Estimated by a model fitted to DFT

ML-r2SCAN+rVV10 predicts that Fm-3m ScSb(100) on Pa-3 RuTe2(100) (remark: this method failed a lab check: work of separation) has a work of separation of 0.63 J m⁻².

ML-r2SCAN+rVV10 gives F-43m BeTe(110) on Fm-3m PbF2(110) a work of separation of 1.2 J m⁻².

ML-r2SCAN+rVV10 predicts that R-3m PdCoO2(0001) on I4/mcm CuAl2(110) has a work of separation of 5.65 J m⁻².

ML-r2SCAN+rVV10 gives P63mc AlN(10-10) on Fd-3m ZnRh2O4(100) a work of separation of 2.54 J m⁻².

ML-r2SCAN+rVV10 gives Ti$_{2}$InN(0001) on top of MgF$_{2}$(101) (remark: this method failed a lab check: work of separation) a work of separation of 1.22 J m⁻².

ML-r2SCAN+rVV10 gives WC(10$\bar{1}$0) on top of SrZn$_{2}$P$_{2}$(0001) (remark: this method failed a lab check: work of separation) a work of separation of 1.35 J m⁻².

ML-r2SCAN+rVV10 predicts that Ba$_{2}$HfS$_{4}$(001) on top of GaGeTe(0001) has a work of separation of 0.28 J m⁻².

ML-r2SCAN+rVV10 gives Nb(110) on top of Pt(100) a work of separation of 6.46 J m⁻².

ML-r2SCAN+rVV10 predicts that CrB(111) on top of AlInAs$_{2}$(100) [zincblende (110)] (remark: this method failed a lab check: work of separation) has a work of separation of 1.81 J m⁻².

ML-r2SCAN+rVV10 gives R-3m Ti8C5(01-12) on Immm V3B4(001) a work of separation of 6.03 J m⁻².

ML-r2SCAN+rVV10 predicts that Pa(110) on top of CuAl$_{2}$(101) has a work of separation of 2.99 J m⁻².

ML-r2SCAN+rVV10 gives TaN(10$\bar{1}$0) (P$\bar{6}$m2) on top of YB$_{6}$(110) a work of separation of 2.97 J m⁻².